Estimated by a model fitted to DFT

VNi3(001) deposited on Au(111) | ML-r2SCAN+rVV10 | interfacial work of separation: 3.74 J/m²
Pd3Sn(100) deposited on TiCoSb(110) | ML-r2SCAN+rVV10 (remark: this method failed a lab check: work of separation) | interfacial work of separation: 3.34 J/m²
ZrMo2(111) deposited on LiPd(0001) | ML-r2SCAN+rVV10 | interfacial work of separation: 4.13 J/m²
BaAg5(0001) deposited on YB4(110) | ML-r2SCAN+rVV10 | interfacial work of separation: 2.47 J/m²
R-3m KLaS2(0001) on F-43m ZnTe(111)A | ML-r2SCAN+rVV10 | interfacial work of separation: 0.29 J/m²
TiC(100) deposited on SbI3(0001) | ML-r2SCAN+rVV10 (remark: this method failed a lab check: work of separation) | interfacial work of separation: 0.4 J/m²
NbIr(101) deposited on Ge(100) | ML-r2SCAN+rVV10 (remark: this method failed a lab check: work of separation) | interfacial work of separation: 2.59 J/m²
P21/m ZrTe3(001) on P63/mmc Ti(10-11) | ML-r2SCAN+rVV10 | interfacial work of separation: 2.61 J/m²
ZrW2(110) deposited on LaCu2(10-11) | ML-r2SCAN+rVV10 | interfacial work of separation: 3.22 J/m²
NbRh3(110) deposited on Nb4O5(100) | ML-r2SCAN+rVV10 | interfacial work of separation: 4.18 J/m²
Sn(100) deposited on MnPd(001) | ML-r2SCAN+rVV10 | interfacial work of separation: 2.7 J/m²
Pm-3m NiAl(110) on P63/mmc Pt2B(0001) | ML-r2SCAN+rVV10 | interfacial work of separation: 3.99 J/m²